Machine-learning estimates, not calculations

| formula | symmetry | case | method | remark | result |
|---|---|---|---|---|---|
| c-In2O3 | - | Zr_In-Be_In complex | ML-estimated HSE | - | binding energy of the complex (Be_In^{×} + Zr_In^{•} → (Be_In–Zr_In)^{•}, positive means attraction) 0.2 eV |
| h-BN | - | Li_i-C_B complex | ML-predicted HSE | - | binding energy of the complex (Fermi level at the conduction band minimum, positive means attraction) 1.53 eV |
| zinc-blende GaSb | F-43m | Br on Sb's site next to Ga on Sb's site | ML-HSE | shallow levels aren't counted | (0/-2) defect level above the top of the valence band 0.72 eV |
| 4H-SiC | - | Si_C-In_C complex | ML-predicted HSE | shallow levels aren't counted | (+1/0) defect level above the top of the valence band 1.4 eV |
| alpha-Al2O3 | - | Zn_Al-Mo_Al complex | ML-HSE | - | binding energy of the complex (neutral pair from neutral constituents, positive means attraction) 3.96 eV |
| ordered Hf0.5Zr0.5O2 | Pc, No. 7 | Zr_Hf-Li_Hf complex, atomically ordered alloy | ML-HSE | - | binding energy of the complex (neutral pair from neutral constituents, positive means attraction) 0.17 eV |
| wurtzite AlN | - | V_N-Sn_Al complex | ML-estimated HSE | - | binding energy of the complex (Fermi level at the valence band maximum, positive means attraction) -1.28 eV |
| rhombohedral LaAlO3 | R-3c | In on Al's site next to Mg on Al's site | estimated HSE | - | binding energy of the complex (Fermi level at the valence band maximum, positive means attraction) 0.1 eV |